* Tl<sub>2</sub>FeMgO (P4/mmm, no. 123): ML-r²SCAN C<sub>11</sub> 109 GPa
* Ta<sub>12</sub>Mn<sub>4</sub>CdIn<sub>9</sub>O<sub>51</sub> (R3, no. 146): ML-r²SCAN+U C<sub>11</sub> 311 GPa
* TlTa4Sb11O32 (Pmmm): ML-r²SCAN C<sub>11</sub> 214 GPa
* Y<sub>4</sub>S<sub>3</sub> (R-3m, no. 166): ML-r²SCAN+rVV10 C<sub>11</sub> 137 GPa
* La4Si5TcNiIr (Cmmm): ML-r²SCAN C<sub>11</sub> 177 GPa
* LaCaInSn (Amm2): ML-r²SCAN C<sub>11</sub> 81 GPa
* YNiO(PO<sub>4</sub>) (P-1, no. 2): ML-r²SCAN+U C<sub>11</sub> 197 GPa
* Sr<sub>3</sub>Ti<sub>2</sub>Co<sub>6</sub>P<sub>14</sub> (Cmmm, no. 65): ML-r²SCAN C<sub>11</sub> 220 GPa
* Sc<sub>3</sub>Ni<sub>2</sub> (P-3m1, no. 164): ML-r²SCAN C<sub>11</sub> 141 GPa
* Dy<sub>4</sub>Sc<sub>9</sub>Al<sub>3</sub>Se<sub>24</sub> (Fddd, no. 70): ML-r²SCAN+rVV10 and r²SCAN C<sub>11</sub> 97 GPa
* Hf<sub>3</sub>Ti<sub>4</sub>GeSb<sub>4</sub> (P4/mmm, no. 123): ML-r²SCAN C<sub>11</sub> 190 GPa
* La<sub>3</sub>PN<sub>5</sub> (I4/mcm, no. 140): ML-r²SCAN C<sub>11</sub> 203 GPa
* MgIrRhAl (F-43m, no. 216): ML-r²SCAN C<sub>11</sub> 325 GPa
* Dy<sub>2</sub>RhGe (Amm2, no. 38): ML-r²SCAN C<sub>11</sub> 121 GPa
* SrAl9Cu11Ni4Pd6 (I4/mmm): ML-r²SCAN C<sub>11</sub> 226 GPa
* V5Ir4Sc (P4/mmm): ML-r²SCAN C<sub>11</sub> 410 GPa
* CuAl<sub>3</sub> (C2/m, no. 12): ML-r²SCAN C<sub>11</sub> 171 GPa
* Be<sub>6</sub>Ag<sub>2</sub>C (Fm-3m, no. 225): ML-r²SCAN C<sub>11</sub> 210 GPa
* Cd<sub>2</sub>HgTe<sub>3</sub> (Cc, no. 9): ML-r²SCAN+rVV10 C<sub>11</sub> 62 GPa
* Al<sub>3</sub>Te<sub>3</sub>I (Pnma, no. 62): ML-r²SCAN+rVV10 C<sub>11</sub> 35 GPa
* SrAg<sub>2</sub>Hg<sub>2</sub>O<sub>4</sub> (P4/nbm, no. 125): ML-r²SCAN C<sub>11</sub> 82 GPa
* C16H14Cu2I2N4S2 (P21/c): ML-r²SCAN+rVV10 C<sub>11</sub> 22 GPa
* Y<sub>2</sub>ZrTe<sub>4</sub> (Fd-3m, no. 227): ML-r²SCAN+rVV10 C<sub>11</sub> 59 GPa
* Mg<sub>2</sub>RhAg<sub>2</sub> (Cmmm, no. 65): ML-r²SCAN C<sub>11</sub> 143 GPa
* BaAlSi2Au6 (R3m): ML-r²SCAN C<sub>11</sub> 131 GPa
* VNiCuRh (P4mm): ML-r²SCAN C<sub>11</sub> 282 GPa
* Ba<sub>3</sub>ScAg<sub>2</sub> (P4/mmm, no. 123): ML-r²SCAN C<sub>11</sub> 38 GPa
* HgGaSbTe (Pmn2<sub>1</sub>, no. 31): ML-r²SCAN C<sub>11</sub> 80 GPa
* Y<sub>6</sub>GeC<sub>2</sub>S<sub>3</sub> (C2/m, no. 12): ML-r²SCAN C<sub>11</sub> 185 GPa
* IrIn<sub>2</sub> (Cmcm, no. 63): ML-r²SCAN C<sub>11</sub> 212 GPa
* Zr<sub>3</sub>Se<sub>4</sub>O<sub>2</sub> (P6<sub>3</sub>mc, no. 186): ML-r²SCAN+rVV10 C<sub>11</sub> 146 GPa
* Ni<sub>5</sub>AuZn<sub>4</sub> (P4/mmm, no. 123): ML-r²SCAN C<sub>11</sub> 225 GPa